## orthorhombic GeTaO5 (#55), (010) slab
ML-r2SCAN results
IP: 8.0 eV

## Mo2OBr2 (C2/m), (001) surface
ML-r2SCAN results
IP: 5.3 eV

## trigonal Re2ZnSiO10 (#156), (0001) slab
ML-r2SCAN results
IP: 8.8 eV

## MgSeB2O5 (P-1), (010) surface
ML-r2SCAN+U results
IP: 6.3 eV

## Bi2GeO5 (Cmc21), (310) surface
ML-r2SCAN+rVV10 results
IP: 6.4 eV

## Mn6As2Te3 (Cmme), (010) surface
ML-r2SCAN results
IP: 5.0 eV

## orthorhombic HfUGd2O8 (#25), (011) slab
ML-r2SCAN results
IP: 6.5 eV

## BiAs3S6 (P21/m), (10-3) surface
ML-r2SCAN+rVV10 results
IP: 5.5 eV

## monoclinic ZrAgTlSe3 (#11), (001) slab
ML-r2SCAN+rVV10 results
IP: 4.9 eV

## Ba17Sc7In7Te36S2 (I4/mcm), (213) surface
ML-r2SCAN results
IP: 4.6 eV

## Zn4AlSeO8 (P213), (110) surface
ML-r2SCAN results
IP: 5.8 eV

## rhombohedral HgRb4F6 (#167), (10-14) slab
ML-r2SCAN results
IP: 5.3 eV

## GaAlSi2Se2 (R-3m), (01-12) surface
ML-r2SCAN+rVV10 results
IP: 5.3 eV

## BiNdSe3 (Pnma), (001) surface
ML-r2SCAN+rVV10 results
remark: 4f levels left out
IP: 5.7 eV

## KYb3F10 (Fm-3m), (110) surface
ML-r2SCAN+rVV10 results
IP: 7.0 eV

## YScBe4Ru2O12 (P-31c), (0001) surface
ML-r2SCAN results
IP: 5.9 eV

## monoclinic TlBSe4 (#15), (100) slab
ML-r2SCAN+rVV10 results
IP: 5.2 eV

## triclinic Ni6Zn2MgF18 (#2), (011) slab
ML-r2SCAN results
IP: 7.3 eV

## monoclinic Mo3Ni3Ti3Sr2O22 (#14), (10-1) slab
ML-r2SCAN results
IP: 6.6 eV

## monoclinic MgCaSrBaBr8 (#14), (11-2) slab
ML-r2SCAN results
IP: 7.0 eV

## tetragonal SiRu2O6 (#136), (110) slab
ML-r2SCAN results
IP: 6.2 eV

## Cs4P2O9 (C2/c), (100) surface
ML-r2SCAN+rVV10 results
IP: 4.6 eV

## monoclinic ZrInSbO6 (#4), (11-1) slab
ML-r2SCAN+rVV10 results
IP: 7.2 eV

## PtSi2O6 (P-3), (0001) surface
ML-r2SCAN+rVV10 results
IP: 8.1 eV

## monoclinic Sc3YbO6 (#11), (30-1) slab
ML-r2SCAN+rVV10 results
IP: 6.2 eV

## BaCaMgP2 (P3m1), (01-11) surface
ML-r2SCAN+rVV10 results
IP: 3.4 eV

## GaIn2O3F3 (P2/c), (010) surface
ML-r2SCAN results
IP: 7.9 eV

## WMoSe6 (P-1), (001) surface
ML-r2SCAN+U results
IP: 5.2 eV

## rhombohedral gallium(II) sulfide (#166), (10-17) slab
ML-r2SCAN+rVV10 results
IP: 6.0 eV

## trigonal Ir2Nd2SrH12Te (#164), (10-11) slab
ML-r2SCAN results
remark: 4f levels left out
IP: 5.2 eV

## orthorhombic AgYCdS3 (#62), (101) slab
ML-r2SCAN+rVV10 results
IP: 5.7 eV

## orthorhombic Sn3SeO2 (#51), (100) slab
ML-r2SCAN results
IP: 4.7 eV